Ba3CaMg2Zn3S9 in Cmcm, (101) surface; ML-r2SCAN+rVV10; ionization potential: 5.07 eV
KLa2NbSb2S12 in Pnma, no. 62, (100)-oriented surface; ML-DFT-r2SCAN; ionization potential: 5.08 eV
Cu2Nb2O7 in Fdd2, no. 43, (110)-oriented surface; ML-DFT-r2SCAN; ionization potential: 7.04 eV
ThSi3N in P-3m1, no. 164, (20-21)-oriented surface; ML-DFT-r2SCAN; ionization potential: 4.21 eV
CaWO4 in P-1, no. 2, (10-1)-oriented surface; ML-r2SCAN+U+rVV10; ionization potential: 7.33 eV
Cd2SSe in P3m1, no. 156, (0001)-oriented surface; ML-r2SCAN+rVV10; ionization potential: 6.01 eV
Mg7CdHgTe5Se4 in R3m, (10-17) surface; ML-r2SCAN+rVV10; ionization potential: 5.67 eV
NdHf2ON3 in Cmcm, no. 63, (010)-oriented surface; ML-DFT-r2SCAN (remark: 4f levels left out); ionization potential: 4.30 eV
HfZn3SiO7 in C2/m, no. 12, (10-1)-oriented surface; ML-DFT-r2SCAN; ionization potential: 6.57 eV
CuPdP2O7 in C2, no. 5, (001)-oriented surface; ML-r2SCAN+rVV10; ionization potential: 6.97 eV
Cs2SrGeO4 in C2/m, no. 12, (20-5)-oriented surface; ML-DFT-r2SCAN; ionization potential: 3.71 eV
C2H12F6N2Si in C2/c, (10-1) surface; ML-r2SCAN+rVV10; ionization potential: 8.15 eV
Dy2VO5 in P2_1/c, no. 14, (001)-oriented surface; ML-r2SCAN+U (remark: 4f levels left out); ionization potential: 4.27 eV
In3FeO6 in Ia-3, (111) surface; ML-DFT-r2SCAN; ionization potential: 5.79 eV
RbCa2Cl5 in P-1, no. 2, (01-1)-oriented surface; ML-r2SCAN+rVV10; ionization potential: 7.22 eV
Mg2InSbSe2 in R3m, no. 160, (11-20)-oriented surface; ML-r2SCAN+rVV10; ionization potential: 4.98 eV
Sr4YAsSe4 in I4/m, (001) surface; ML-r2SCAN+rVV10; ionization potential: 3.84 eV
Ca2Ta2O7 in Cmcm, no. 63, (110)-oriented surface; ML-DFT-r2SCAN; ionization potential: 6.05 eV
Tl6MoO12 in R-3, no. 148, (0001)-oriented surface; ML-DFT-r2SCAN; ionization potential: 7.03 eV
RbTlSr2TiNb2O10 in Cc, no. 9, (010)-oriented surface; ML-DFT-r2SCAN; ionization potential: 5.55 eV
Ga2TiO5 in Cmcm, (112) surface; ML-DFT-r2SCAN; ionization potential: 7.17 eV
RbKCl2 in R-3m, no. 166, (0001)-oriented surface; ML-DFT-r2SCAN; ionization potential: 5.89 eV
V15SbP64 in C2, no. 5, (111)-oriented surface; ML-DFT-r2SCAN; ionization potential: 4.98 eV
CrWF7 in C2/c, no. 15, (001)-oriented surface; ML-r2SCAN+U; ionization potential: 6.59 eV
Ag2MgSiS4 in I-42m, no. 121, (103)-oriented surface; ML-r2SCAN+rVV10; ionization potential: 5.74 eV
Ba4CuN3 in P2_1/c, no. 14, (10-2)-oriented surface; ML-r2SCAN+rVV10; ionization potential: 1.74 eV
Ca(SCN)2 in C2/c, no. 15, (100)-oriented surface; ML-DFT-r2SCAN; ionization potential: 6.81 eV
CaNi2(AsO4)2 in P-1, no. 2, (01-1)-oriented surface; ML-r2SCAN+U; ionization potential: 7.17 eV
YMnBO5 in P2_1/c, no. 14, (001)-oriented surface; ML-DFT-r2SCAN; ionization potential: 6.12 eV
BiVO3 in P21/m, (010) surface; ML-r2SCAN+U; ionization potential: 4.40 eV
Na2Ba3Sr3Ca2Ga6N12 in R-3m, no. 166, (01-12)-oriented surface; ML-DFT-r2SCAN; ionization potential: 2.45 eV
Pb2ThO4 in I4/mmm, no. 139, (112)-oriented surface; ML-DFT-r2SCAN; ionization potential: 4.94 eV